Estimates for ideal, clean interfaces

Compound & Functional & Remark & Work of separation [J/m²] \\
\hline
P6$_3$/mmc Ru(0001) on R$\bar{3}$m Ca$_2$PI(0001) & ML-r2SCAN+rVV10 & this method failed a lab check: work of separation & 0.78 \\
Pnma CoB(210) on C2/m Hf$_2$Te(001) & ML-r2SCAN+rVV10 & - & 2.02 \\
P6$_3$/m Nb$_3$S$_4$(11$\bar{2}$0) on P6/mmm NbB$_2$(11$\bar{2}$0) & ML-r2SCAN+rVV10 & - & 1.85 \\
P6$_2$22 TaGe$_2$(10$\bar{1}$1) on Pmmn Cu$_3$Sn(100) & ML-r2SCAN+rVV10 & - & 2.18 \\
P63/mmc Tm(0001) on I41/amd YSi2(103) & ML-r2SCAN+rVV10 & - & 2.57 \\
Pm-3m HfIr3(100) on P63/mmc Os(10-11) & ML-r2SCAN+rVV10 & - & 6.15 \\
Fm$\bar{3}$m Co(100) on Fm$\bar{3}$m SrTe(100) & ML-r2SCAN+rVV10 & this method failed a lab check: work of separation & 1.15 \\
Pm$\bar{3}$n V$_3$Sb(111) on P6$_3$/mmc TlInS$_2$(0001) & ML-r2SCAN+rVV10 & this method failed a lab check: work of separation & 1.38 \\
Ia-3 La2O3(110) on P-43m Cu3VSe4(110) & ML-r2SCAN+rVV10 & - & 1.05 \\
P6$_3$/mmc Tm(0001) on P6$_3$/mcm Ti$_5$Si$_3$(10$\bar{1}$0) & ML-r2SCAN+rVV10 & - & 3.33 \\
Fm$\bar{3}$m Co$_2$MnGe(111) on I4/mmm In(001) & ML-r2SCAN+rVV10 & - & 2.95 \\
Pm$\bar{3}$m LaSn$_3$(110) on Cmcm CaAg(010) & ML-r2SCAN+rVV10 & - & 1.73 \\
Pm$\bar{3}$m Fe$_4$N(100) on Pnma Ni$_2$Si(001) & ML-r2SCAN+rVV10 & - & 4.65 \\
Pm-3m LaMg(100) on P-421m BaTe3(001) & ML-r2SCAN+rVV10 & this method failed a lab check: work of separation & 2.51 \\
film of Ca(111) on zircon-type YVO$_4$(110) & ML-r2SCAN+rVV10 & this method failed a lab check: a work of adhesion's change between two substrates & 1.36 \\
Fm$\bar{3}$m Pb(100) on Fd$\bar{3}$m Bi$_2$Ir$_2$O$_7$(100) & ML-r2SCAN+rVV10 & - & 1.11 \\